VN(100)/monolayer GaTe junction
functional: ML-r2SCAN+rVV10 with HSE06 band edges
remark: this method failed a lab check
barrier height Φ$_{Bn}$: 0.41 eV

P63/mmc Sr(0001) on R3m NiS(11-20)
functional: ML-r2SCAN+rVV10
remark: this method failed a lab check
ideal work of separation (W$_{sep}$): 2.76 J m-2

bismuth scandium oxide (BiScO$_3$) (space group Pnma), (112) face
functional: ML-r²SCAN
surface formation energy: 0.96 J m-2

VAlGe (space group Fdd2), (110) surface
functional: ML-r²SCAN
workfunction: 4.31 eV

Mn$_3$AgSe$_4$ (space group P4$_2$/m)
functional: ML-r²SCAN
valence-band hole effective mass: 1.47 m0

Mg$_6$ScSi$_7$Rh$_3$ (space group R-3c)
functional: ML-r²SCAN
remark: without LO-TO splitting
ω$_{max}$(Γ): 415 1/cm

orthorhombic Ca$_2$Sn(100)/tetragonal HgCdTe$_2$(001) [zincblende (100)] junction
functional: ML-r2SCAN+rVV10
remark: this method failed a lab check
ideal work of separation (W$_{sep}$): 1.27 J m-2

TlRu on a-Al$_2$O$_3$
functional: ML-r²SCAN
remark: a learned potential made the glass
W$_{sep}$ (unrelaxed): 0.30 J m-2

TiPbGe$_2$O$_7$ (space group C2)
functional: ML-r²SCAN
static k value: 32.9

Co$_3$Sc on a-Al$_2$O$_3$, with 4.5 interfacial O atoms per nm²
functional: ML-r²SCAN
remark: a learned potential made the glass
W$_{sep}$ (unrelaxed): 3.06 J m-2

NpNaRb$_2$Se$_4$ (space group P2/m)
functional: ML-r2SCAN and r2SCAN+rVV10
high-frequency dielectric constant: 5.87

trilithium vanadate (Li$_3$VO$_4$) (space group P-43m), (110) face
functional: ML-r2SCAN+rVV10
surface formation energy: 0.87 J m-2

BaTb2Te4 (space group Pnma)
functional: ML-r²SCAN
ΔH$_f$: -1.87 eV per atom

NbVCrMn (space group F-43m)
functional: ML-r²SCAN
free-carrier plasma frequency: 5.30 eV

gallium(III) iodate (Ga(IO$_3$)$_3$) (space group P6$_3$), As substitutional on O (AsO)
functional: ML-HSE06
remark: further charges may be stable
ε(+/0) − E$_v$: 2.67 eV

tetragonal SnO$_2$(100) contacted by fcc Pb(100)
functional: ML-r2SCAN+rVV10 with HSE06 band edges
remark: this method failed a lab check
barrier height Φ$_{Bn}$: -0.46 eV